Surrogate-model predictions

Q: What does estimated r2SCAN+rVV10 give for Y₂Ge₂O₇(001) (P4₃2₁2) covered by RuGe(100) (P2₁3)?
A: The work of separation is 1.08 J/m².

Task: estimate the estimated r2SCAN+rVV10 result for P63/mmc Be(0001) on R-3m LiRhO2(10-14) (remark: this method failed a lab check: work of separation).
Answer: work of separation 2.56 J/m²